# Values estimated by a neural network for possibly hypothetical materials (not first-principles results)

ML-PBEsol run on HfGe2 (Pmmn) finished: room-temperature resistivity = 25.4 micro-ohm cm